Values estimated by a neural network for real and hypothetical materials (not first-principles results)

When La2MgO4 [P42/ncm] is calculated with ML-r2SCAN+U, the predicted band gap with SOC is 3.4 eV.
We ran ML-r2SCAN+rVV10 on FeCuHgSnTe4 [P-1] and found that its atomisation energy per atom is 3.0 eV/atom.
We ran ML-DFT (r2SCAN) on Ti2PdPtO6 [C2/m] and found that its energy separation to the next conduction band is 0.7 eV.
We ran ML-DFT (r2SCAN) on SrYO(BO3) [Pnma] and found that its centroid of the phonon DOS is 435 cm^-1.
We ran ML-DFT (r2SCAN) on Ba7RaO8 [Pmn21] and found that its predicted minimum direct band gap is 2.4 eV.
When a (010)-oriented surface of Ti7ZrO16 [P-1] (from the bulk band edges) is calculated with ML-DFT (r2SCAN), the CBM depth below vacuum is 4.7 eV.
We ran ML-DFT (r2SCAN) on Mg3Pd2Sn [Fd-3m] and found that its volume is 19 Å³ per atom.
We ran ML-DFT (r2SCAN) on ZrRuAgAl [F-43m] and found that its ρλ is 15 ×10⁻¹⁶ Ω m².